Surrogate-model predictions

Crystal	System	Theory	Remark	+1/0 thermodynamic level (from VBM) [eV]
beta-Si3N4	Fe_Si-Ge_Si complex	ML-estimated HSE06	shallow levels aren't counted	0.27